Approximate values from a learned model for possibly hypothetical materials (not simulated directly)

Formula	Functional	Density [g/cm³]
amorphous Si60Ti21Al19 oxide	an ML model of a learned potential	2.5
a-Ge0.83Mg0.17OxNy (N/(N+O) = 0.37)	an ML model of a learned potential	3.8
a-Si0.78Mg0.22OxNy (N/(N+O) = 0.14)	an ML model of a learned potential	2.5
a-As27Sb14Se37Si10Te12	an ML model of a learned potential	4.5
a-Si0.89Al0.11OxNy (N/(N+O) = 0.27)	an ML model of a learned potential	2.5
a-GaOxNy (N/(N+O) = 0.28)	an ML model of a learned potential	4.4
a-Ge32Sb27Si4Te37	an ML model of a learned potential	5.5
a-Ga33Sc18Te49	an ML model of a learned potential	4.8